Estimates for ideal, clean interfaces

According to surrogate r2SCAN+rVV10, the Ca(110) [Fm-3m]/BiOI(001) [P4/nmm] interface (remark: this method failed a lab check: work of separation) has an interfacial work of separation of 0.75 J/m^2.

According to surrogate r2SCAN+rVV10, the CrO2(100) [P4_2/mnm]/TmOI(001) [P4/nmm] interface (remark: this method failed a lab check: work of separation) has an interfacial work of separation of 0.28 J/m^2.

At the surrogate r2SCAN+rVV10 level, P63mc CdBr2(0001) [4H polytype] on R-3m CdCl2(0001) shows an interfacial work of separation of 0.23 J/m^2.

According to surrogate r2SCAN+rVV10, the Au(100) [Fm-3m]/As2S3(010) [P2_1/c] interface (remark: this method failed a lab check: work of separation) has an interfacial work of separation of 0.6 J/m^2.

At the surrogate r2SCAN+rVV10 level, Pm-3m Ti3InN(110) on I-42d ZnSnAs2(110) (remark: this method failed a lab check: work of separation) shows an interfacial work of separation of 3.09 J/m^2.

According to surrogate r2SCAN+rVV10, Cr(110) on Nb2O5(110) (B-type pentoxide structure) (remark: this method failed a lab check: a work of adhesion's change between two substrates) has an interfacial work of separation of 1.86 J/m^2.

According to surrogate r2SCAN+rVV10, the NiGe(001) [Pnma]/Ta2AlC(0001) [P6_3/mmc] interface has an interfacial work of separation of 4.01 J/m^2.

According to surrogate r2SCAN+rVV10, the Ni3Se2(10-11) [R32]/PbSe(100) [Fm-3m] interface (remark: this method failed a lab check: work of separation) has an interfacial work of separation of 0.82 J/m^2.